# Surrogate-model predictions for known or invented materials (not calculations)

We ran ML-r²SCAN on CsTaO3 (R-3c, rhombohedral) and found that its hole eff. mass (ab plane) is 3.3 m_e.

When CaAl4Zn (Pmma, orthorhombic) is calculated with ML-r²SCAN, the intensity reflection coefficient at 650 nm is 69.8 %.

When Mg2PdAl (P4/mmm) is calculated with ML-r²SCAN, the maximum Drude plasma frequency is 7.20 eV.

We ran ML-r²SCAN+rVV10 shifted to the HSE06 gap on MgCa3Te4 (P-4m2, tetragonal) and found that its refractive index extrapolated to infinite wavelength is 2.18.